Learned estimates of DFT results (not first-principles results)

Task: estimate the ML-r2SCAN meta-GGA result for RhMnGeS4 [Cm] (remark: without LO-TO splitting).
Answer: top zone-centre optical mode 371 cm-1

Task: estimate the ML-HSE06 with spin-orbit coupling where it matters, averaged at 300 K, over all directions result for CaCs2Te2 [Ibam].
Answer: average hole effective mass (HSE06) 1.9 mₑ